Read every value below as a machine-learned estimate of what the stated method would give, not as a calculation or measurement. Some random noise has been added.

The estimated r2SCAN number for the segregation energy (final minus initial energy as the dopant leaves the semiconductor interior for the best interface site) of the palladium monosilicide/germanium(001) interface with zinc at an interstitial site (remark: an idealized interface) is about -2.3 eV.
If you need the binding energy (energy released on pairing) for neutral defects for ruthenium substituting for silicon next to an interstitial aluminum atom in zircon-type HfSiO4, estimated HSE06 gives 6.2 eV.
At the estimated r2SCAN level, the dopant segregation energy (positive if the dopant prefers the semiconductor interior to every interface site) for one hafnium atom in an interstitial position at the silicon(001) face beneath a layer of ytterbium (remark: an idealized interface) is about -1.17 eV.
With estimated HSE06, the binding energy for neutral defects (> 0 is attractive) for the Li–P complex ($\mathrm{Li_{i}}$–$\mathrm{P_{Ge}}$) in diamond-cubic Ge is about 0.3 eV.
In the case of a titanium–niobium defect pair (Ti_i–Nb_i) in gallium nitride (GaN), the binding energy (positive if they attract) (between neutral defects) from estimated HSE06 is 2.05 eV.
Modelling Zr on Si's site next to interstitial Mn in zinc-blende SiGe (F-43m, an ordered alloy) with estimated HSE06, one finds that the E_b (neutral pair from neutral constituents, > 0 is attractive) is about 0.95 eV.
If estimated HSE06 is used for the complex formed by an interstitial Zn atom and an interstitial O atom in cubic boron arsenide (F-43m, cubic), the resulting binding energy of the complex (> 0 is attractive) for neutral pair from neutral constituents is 1.59 eV.
For an interface holding a sheet density of 7.5e14 chlorine atoms per cm² between gold(001) and rock salt-structured titanium nitride (001) (remark: this method has passed no lab check, and failed one on pairs that react), the film-substrate work of separation (including relaxation, with the impurity remaining on the surface where it is more stable) at the estimated r2SCAN+rVV10 level of theory is 0.4 J/m^2.
Q: What is the estimated HSE06 binding energy of the complex (neutral pair from neutral constituents, positive if bound) for N at an interstitial site paired with a substitutional Sn atom in diamond (C)? A: 1.5 eV.
Q: What is the estimated r2SCAN interface segregation energy (lowest-energy interface site minus semiconductor bulk site) for the Co_i defect at the buried interface of osmium dioxide-covered SiGe(001) (remark: an idealized interface)? A: -1.3 eV.
Question: For the Ni(Si)-Cu(Ge) complex in zincblende Si0.5Ge0.5 (long-range-ordered alloy), what is the binding energy E_b (neutral pair from neutral constituents, positive means attraction) in estimated HSE06? Answer: 0.2 eV.
If you need the pair binding energy for neutral defects (isolated defects minus complex) for the In_Al–Pt_i pair in alpha-Al2O3, estimated HSE06 gives 1.59 eV.
The predicted impurity-modified work of separation for a film of aluminum(111) on antifluorite-structured lithium oxide (111) with fluorine at a coverage of 0.67 ML at the interface (remark: this method failed a lab check: a work of adhesion's change between two substrates), using estimated r2SCAN+rVV10, is 0.49 J/m^2.
For one zirconium atom in an interstitial position where Pt7Cu meets SiGe(110) (remark: an idealized interface), estimated r2SCAN gives the interfacial segregation energy (energy at the preferred interface site, taking the semiconductor interior as zero) as about -3.6 eV.
Estimated r2SCAN+rVV10 relaxed work of separation (impurity left on the energetically preferred surface) for rock salt-structured sodium chloride (110) coated with gold(001), with 7.6 atoms of boron per square nanometre at the boundary (remark: this method failed a lab check: a work of adhesion's change between two substrates): 0.6 J/m^2.
We consider a complex of fluorine replacing germanium and sulfur replacing germanium (F_Ge–S_Ge) in zinc-blende Si0.5Ge0.5 (F-43m, ordered alloy phase), for which the estimated HSE06 complex binding energy (> 0 is attractive) for neutral pair from neutral constituents is 1.6 eV.
